Estimates from a network trained on simulations for possibly hypothetical materials (not calculations)

ML-r2SCAN run on Sc6Ag2BO (Fm-3m) finished: reflectance (633 nm) = 48.2 %
ML-r²SCAN+rVV10 run on GaGeP (P-3m1) finished: reflectance (633 nm) = 35.7 %
ML-r2SCAN run on La2Mn4PdAs3 (P-4m2) finished: reflectance (633 nm) = 45.9 %
ML-r2SCAN run on La4Zn2CuAg (P63/mmc) finished: reflectance (633 nm) = 62.1 %
ML-r2SCAN run on HfTi7W2N8 (I4/m) finished: reflectance (633 nm) = 63.9 %
ML-r2SCAN run on PtAg4Au (F-43m) finished: reflectance (633 nm) = 64.2 %
ML-r2SCAN run on Zr4Co2CuZn (R-3m) finished: reflectance (633 nm) = 49.2 %
ML-r2SCAN run on Zn2Fe4GaSn3 (P-4m2) finished: reflectance (633 nm) = 54.6 %
ML-r2SCAN run on La4CoRh (C2/m) finished: reflectance (633 nm) = 54.8 %
ML-r2SCAN run on La2NiAsCo (P21/m) finished: reflectance (633 nm) = 49.8 %
ML-r2SCAN run on CaSc3Zn2 (P4/mmm) finished: reflectance (633 nm) = 55.7 %
ML-r2SCAN run on Mn2V3Zn4Ga5Ni6 (P3m1) finished: reflectance (633 nm) = 53.7 %
ML-r2SCAN run on CoPd5 (P-62m) finished: reflectance (633 nm) = 69.2 %
ML-r2SCAN run on ScZrGa3 (Cmcm) finished: reflectance (633 nm) = 49.5 %
ML-r2SCAN run on CaY4MgGa2Cu2 (Amm2) finished: reflectance (633 nm) = 56.8 %
ML-r2SCAN run on MoCo2Cu (Fm-3m) finished: reflectance (633 nm) = 60.9 %